{"formula": "Ba2W2Al", "sg": "Fdd2", "xc": "ML-r2SCAN", "estimated bandgap [eV]": 0.0}
{"formula": "yttrium silicon titanium oxynitride glass (Si/(Y+Si+Ti) = 0.44, Ti/(Y+Si+Ti) = 0.06, N/(N+O) = 0.15)", "xc": "an ML model of a learned potential", "density (d) [g cm⁻³]": 4.0}
{"formula": "ScNi₂/CdSe(0001) interface", "xc": "ML-r2SCAN", "specific interfacial energy [J m-2]": -0.3}
{"formula": "HfMg₂Al₆FePt₂", "sg": "P6₃/mmc", "xc": "ML-r2SCAN", "formation enthalpy [eV per atom]": -0.6}
{"formula": "Ge₀.₀₆Si₀.₁₅Sb₀.₀₂Se₀.₇₇ glass", "xc": "ML-r2SCAN+D3", "remark": "a learned potential made the glass", "ΔE_form [eV per atom]": -0.2}
{"formula": "LuSc₃Ge₃N₈", "sg": "Pmn2₁", "xc": "ML-r2SCAN", "shear modulus of elasticity [GPa]": 92}
{"formula": "Ca₇NiO₈", "sg": "P4/mmm", "case": "Ca vacancy (V_Ca) diffusion, ion charge: 2, path: the easiest", "xc": "ML-HSE06 on a learned potential's paths", "activation barrier for hopping [eV]": 1.6}
{"formula": "SrZnCu", "sg": "P6₃/mmc", "xc": "ML-r2SCAN, from the Fermi surface", "mean plasma frequency [eV]": 5.6}
{"formula": "(421̄)-oriented Sr₃Zn₃Al surface", "sg": "C2/m", "xc": "ML-r2SCAN", "E_vac − E_F [eV]": 2.8}
{"formula": "melilite-type Sr₂CuSi₂O₇", "case": "single Cu ↔ Si site swap, charge: 0", "xc": "ML-r2SCAN", "antisite pair formation energy (nearby sites) [eV]": 2.2}
{"formula": "GaAl₄P₅", "sg": "Imm2", "case": "point defect O_P", "xc": "ML-r2SCAN with HSE06 band edges", "remark": "further charges may be stable", "ε(0/-1) − E_v [eV]": 1.7}
{"formula": "(130)-oriented CsVS₃ surface", "sg": "Immm", "xc": "ML-r2SCAN+rVV10", "ionisation energy [eV]": 5.3}
{"formula": "SrCuSeF", "sg": "P4/nmm", "case": "point defect Co_Cu, in the growth environment that most promotes this defect", "xc": "ML-r2SCAN with HSE06 band edges", "remark": "further charges may be stable", "defect formation energy at mid-gap [eV]": 0.9}
{"formula": "Y₃IrCu₃Si₂", "sg": "P2/c", "xc": "ML-r2SCAN", "formation enthalpy [eV per atom]": -0.6}
{"formula": "rhombohedral Bi₂Te₃(0001) covered by hexagonal TaB₂(0001)", "xc": "ML-r2SCAN+rVV10", "remark": "this method failed a lab check", "work of separation (WoS) [J m-2]": 2.1}
{"formula": "CaMg₂/Si(111) interface", "xc": "ML-r2SCAN with HSE06 band edges", "remark": "this method failed a lab check", "φ_Bn [eV]": 0.4}
{"formula": "Cs₄Cu₆O₅", "sg": "P6₃/m", "xc": "ML-r2SCAN+U", "shear modulus of elasticity [GPa]": 7}
{"formula": "As₄P₇", "sg": "C2/c", "xc": "ML-r2SCAN and r2SCAN+rVV10", "total (electronic + ionic) dielectric constant": 9}
{"formula": "Al₀.₅Zr₀.₅O₁.₂₇N₀.₃₂ on top of Si", "xc": "ML-r2SCAN with hybrid band edges", "remark": "a learned potential made the glass; this method failed a lab check", "conduction band offset (Al₀.₅Zr₀.₅O₁.₂₇N₀.₃₂ relative to Si) [eV]": 1.0}
{"formula": "TlErS2", "sg": "R-3m", "xc": "ML-HSE06", "clamped-ion dielectric permittivity ε(∞)": 6.5}
{"formula": "CaZn₂Si₂O₇", "sg": "Cm", "xc": "ML-r2SCAN", "clamped-ion dielectric permittivity ε(∞)": 2.9}
{"formula": "Rb₆Ti₂SiPbO₁₀", "sg": "P1", "xc": "ML-r2SCAN", "clamped-ion dielectric permittivity ε(∞)": 2.9}
{"formula": "Pt₆CuGa", "sg": "P4/mmm", "xc": "ML-r2SCAN, from the Fermi surface", "mean plasma frequency [eV]": 5.7}
{"formula": "orthorhombic Pd₂B(110)/cubic BeSe(110) interface", "xc": "ML-r2SCAN+rVV10 with HSE06 band edges", "remark": "this method failed a lab check", "φ_Bn [eV]": 1.7}